Estimates for ideal, clean interfaces

Compound & Method & Work of separation [J/m²] \\
\hline
hexagonal NiSb(10-11) on top of body-centered tetragonal In(101) & ML-estimated r2SCAN+rVV10 & 1.94 \\